# A fitted model's guesses for materials that may not exist (not calculations)

With ML-r²SCAN+U+rVV10, we obtain for NaLiUCl6 (sodium lithium uranium chloride) (P-31c, #163) a hole effective mass m_h* in the (001) plane of 22.2 mₑ. Calculations on Lu3La5O12 (lutetium lanthanum oxide) (P1, #1) with ML-r²SCAN yield an intensity of the strongest IR band of 2061 km/mol. With ML-r²SCAN, we obtain for strontium selenite (Pnma, #62) a m*_DOS,h of 4.5 mₑ. Calculations on Zn3Se2O (Cc, #9) (temperature: 300 K) with ML-r²SCAN yield a median speed of heat-carrying phonons of 2.33 km/s.